# Learned estimates of DFT results for materials that may not exist (not first-principles results)

[an ML model of a dielectric-dependent hybrid + SOC] BaSnxGe1−xO3 (x = 0.5)/SrZrxHf1−xO3 (x = 0.75), coherently strained to (001)-oriented PbZr0.5Sn0.5O3 (remark: this method failed a lab check): E_c(second layer) - E_c(first layer) = 3.8 eV